# ML estimates for known or invented materials

- lanthanum-aluminum-tantalum-phosphorus glass (51 at.% La, 10 at.% Al, 4 at.% Ta and 35 at.% P): ML-DFT-r2SCAN (remark: a learned potential made the glass) mass density ρm 5.84 g/cm3
- R-3m Bi(01-12) on Fm-3m KI(100): ML-r²SCAN+rVV10 (remark: this method failed a lab check) work of separation (WoS) 0.23 J m-2
- orthorhombic Ir₆ZnGa₅ (001) surface in Immm, no. 71: ML-DFT-r2SCAN E_ads of OH (r2SCAN) 0.08 eV
- bismuth-arsenic-selenium glass (18 at.% Bi, 37 at.% As and 45 at.% Se): ML-r²SCAN+rVV10 (remark: a learned potential made the glass) mass density ρm 5.26 g/cm3
- monoclinic K₂CaSiSe₃Po in Cm, no. 8: ML-DFT-r2SCAN εs 9.3
- rhombohedral Bi in R-3m, no. 166, dilute-limit Co incorporation: ML-r²SCAN+rVV10 dissolution energy from the elemental solute 2.28 eV
- titanium-cobalt-silicon-boron glass (72 at.% Ti, 15 at.% Co, 3 at.% Si and 10 at.% B): ML-DFT-r2SCAN (remark: a learned potential made the glass; the modulus is about 15% above a fully relaxed glass's) Young's modulus E 114 GPa
- Cmc2₁ WP₂(010) on I4₁/amd YSi₂(001): ML-r²SCAN+rVV10 (remark: this method failed a lab check) work of separation (WoS) 1.50 J m-2
- tetragonal La₄Pd₂HfO₈ in I-4, no. 82: ML-r²SCAN+rVV10 ΔEf -3.09 eV/atom
- interface between Mg₂La and AlN(10-10): ML-r²SCAN with HSE06 band edges (remark: this method failed a lab check) n-type Schottky barrier 2.48 eV
- YRu4Si4 in I41/acd: ML-r²SCAN, from the Fermi surface ⟨ħω_p⟩ 2.18 eV
- tetragonal CrHfTaO₆ in P4₂nm, no. 102: ML-r²SCAN+U (remark: without LO-TO splitting) top zone-centre optical mode 846 cm-1
- monoclinic Cu₂HgSn₂O₄ in Cm, no. 8: ML-r²SCAN+rVV10 free-carrier plasma frequency 2.21 eV
- TiAl(101) bonded to LiF(001): ML-r²SCAN+rVV10 with HSE06 band edges n-type Schottky barrier 5.19 eV
- Zr2RuGa3 in I-42m: ML-DFT-r2SCAN shear modulus 63 GPa
- ThZrO4 in Cmmm, Al on Zr's site, in the growth that favours it most: ML-r²SCAN with HSE06 band edges (remark: further charges may be stable) defect formation energy with EF halfway between the VBM and CBM 0.79 eV